Rough figures, taken from calculations and perturbed at random

approximate HSE06 run on rhombohedral yttrium oxyfluoride (R3̄m), Hfᵢ diffusion, rhombohedral, q=+2, unpaired electrons: 2 (remark: If the spin changes on the way, to 0 unpaired electrons, the barrier in r2SCAN could be as low as 3.91 eV) finished: migration energy barrier Em parallel to the (0 0 1) plane = 4.11 eV
approximate r2SCAN run on ZnSe (F-43m), Ca migration by the vacancy mechanism, zinc-blende, on Zn's site, paired with a vacancy of Zn, charge -2 (remark: The r2SCAN search in 128 sites also met a path whose top is at only about 1.3 eV) finished: energy barrier for three-dimensional migration = 1.42 eV